Estimates for ideal, clean interfaces

ML-estimated r2SCAN+rVV10 gives NbIr(101) (P4/mmm) with a MoSi2(101) (I4/mmm) overlayer an ideal work of separation (W_sep) of 4.1 J/m2.
ML-estimated r2SCAN+rVV10 gives the ZnWO4(010) (wolframite type)–Os(0001) interface (remark: this method failed a lab check: a work of adhesion's change between two substrates) a separation work of 1.2 J/m2.